Properties predicted by machine learning for materials that may not exist.

At the ML-r²SCAN+rVV10 level, Ca3GaAs3 in Cmce shows a universal anisotropy index of 0.3.